Within ML-HSE06, Sr<sub>24</sub>Hf<sub>3</sub>RuO<sub>32</sub> [Pm-3m] is found to have an estimated band gap of 2.29 eV. Rb<sub>2</sub>Sm<sub>2</sub>(SeO<sub>3</sub>)(TeO<sub>3</sub>)I<sub>4</sub> [P2<sub>1</sub>/m] was studied in ML-HSE06 (remark: 4f levels left out), where its estimated band gap equals 4.20 eV. Sr<sub>2</sub>SnS<sub>4</sub> [Ama2] was studied in ML-HSE06, where its estimated band gap equals 3.63 eV. C<sub>16</sub>H<sub>14</sub>F<sub>2</sub>O<sub>3</sub>S [P1] was studied in ML-HSE06, where its estimated band gap equals 4.37 eV. Within ML-HSE06, Ge<sub>2</sub>As<sub>2</sub>S<sub>7</sub> [P2<sub>1</sub>/c] is found to have an estimated band gap of 3.11 eV. Within ML-HSE06, Ba3RaTa2As6O24 [Pmm2] is found to have an estimated band gap of 4.99 eV. TlCaSbI<sub>6</sub> [P312] was studied in ML-HSE06, where its estimated band gap equals 2.72 eV. C<sub>2</sub>Se<sub>3</sub>O<sub>2</sub> [C2/c] was studied in ML-HSE06, where its estimated band gap equals 2.04 eV. Within ML-HSE06, Y<sub>3</sub>O<sub>4</sub>F [C2/c] is found to have an estimated band gap of 5.87 eV. Within ML-GW (G0W0 from r²SCAN), Y16Zr15TiO56 [R-3m] is found to have an estimated band gap of 4.82 eV. Na<sub>14</sub>Mg<sub>2</sub>ZnTe<sub>10</sub> [P-3] was studied in ML-HSE06, where its estimated band gap equals 2.65 eV. Within ML-HSE06, AgCd<sub>5</sub>Cl<sub>12</sub> [C2/m] is found to have an estimated band gap of 1.47 eV. Within ML-HSE06, MnW6O12 [R-3] is found to have an estimated band gap of 1.48 eV. GaCo<sub>4</sub>BiF<sub>18</sub> [C2] was studied in ML-HSE06, where its estimated band gap equals 3.34 eV. NaLaMo<sub>2</sub>O<sub>8</sub> [Pmc2<sub>1</sub>] was studied in ML-HSE06, where its estimated band gap equals 4.96 eV. Within ML-HSE06, TlCe3O6 [Cmc21] is found to have an estimated band gap of 0.09 eV.